Surrogate-model predictions

ML-r2SCAN gives Ni migration by the interstitial mechanism in ZrO2 (space group P42/nmc) (tetragonal, charge +2) an activation energy for migration of 2.3 eV.
estimated r2SCAN gives Pd interstitial carrying total charge +1 in ZnTe (zinc-blende) a kinetic barrier to long-range diffusion of 0.34 eV.
ML-estimated HSE06 predicts that vacancy-mediated tungsten diffusion in SiC (space group F-43m) (3C, on Si's site, paired with a vacancy of Si, charge +1) has an energy barrier for diffusion (excluding formation) of 5.58 eV.
ML-estimated HSE06 gives Si atom at an interstitial site, q = +2 in Al2O3 (space group R-3c) (corundum) a kinetic barrier to long-range diffusion of 2.55 eV.
ML-estimated r2SCAN predicts that the interstitial S atom in charge state -2 in YF3 (orthorhombic) has a hopping barrier for long-range diffusion of 1.19 eV.
ML-predicted r2SCAN gives diffusion of interstitial vanadium in GaSb (charge state +1) a migration barrier of 0.77 eV.
ML-r2SCAN gives Sn_i carrying total charge +4 in Sc2O3 (space group Ia-3) (bixbyite) an energy barrier for diffusion (excluding formation) of 2.15 eV.